{"compound": "trigonal Cs₈Hg₂S₄SeZn", "space_group": "P-3m1", "method": "ML-r²SCAN+rVV10", "bulk modulus K [GPa]": 15.9}
{"compound": "triclinic C₃₀H₂₈Co₂N₆O₁₀", "space_group": "P-1", "system": "(001) slab", "method": "ML-r²SCAN+rVV10", "surface energy σ [J m⁻²]": 0.18}
{"compound": "Pt2Ni3", "space_group": "C2/m", "system": "(100) surface", "method": "ML-DFT (r2SCAN)", "E_vac − EF [eV]": 4.98}
{"compound": "monoclinic FGdMg₁₂O₃₁Zn₇", "space_group": "Cm", "method": "ML-r²SCAN+U", "bulk modulus K [GPa]": 129}
{"compound": "Al0.9375Ga0.0625Sb/ZnSe0.4375Te0.5625 on In0.9375Al0.0625As(001)", "method": "ML-HSE06 with spin–orbit coupling", "remark": "this method failed a lab check", "VBM of Al₀.₉₃₇₅Ga₀.₀₆₂₅Sb relative to ZnSe₀.₄₃₇₅Te₀.₅₆₂₅ [eV]": 0.63}
{"compound": "SrTa3C4", "space_group": "Pm-3m", "system": "(100) surface", "method": "an ML model of the study of adsorption in HSE06 (starting from r²SCAN's structures)", "OH adsorption energy (HSE06) [eV]": -0.77}
{"compound": "orthorhombic LiO₄PtRh", "space_group": "Imma", "system": "neutral V_O defect, O-rich", "method": "ML-PBE0", "ΔEf [eV]": 2.59}
{"compound": "I-42m Ag2BaGeS4(100) on R-3m Bi2Se3(0001)", "method": "ML-r²SCAN+rVV10 with HSE06 band edges", "VBM of Ag₂BaGeS₄ relative to Bi₂Se₃ [eV]": 0.47}
{"compound": "tetragonal Hf₄MnRu₅", "space_group": "P4/mmm", "method": "ML-DFT (r2SCAN)", "remark": "without LO-TO splitting", "ω_max(Γ) [cm⁻¹]": 250}
{"compound": "rhombohedral Ag₆Fe₅Rh₂₀Ru₄Sc₅", "space_group": "R-3m", "method": "ML-DFT (r2SCAN)", "plasma energy ħω_p [eV]": 3.00}
{"compound": "a-Bi₃₆Ge₁₆Si₁₉Sb₁₇Te₁₂", "method": "ML-r²SCAN+D3", "remark": "a learned potential made the glass", "ΔE_form [eV per atom]": -0.07}
{"compound": "amorphous 35.7In₂O₃·45GeO₂·19.4Ta₂O₅", "method": "ML-r²SCAN+rVV10", "remark": "a learned potential made the glass", "mass density ρm [g/cm³]": 6.51}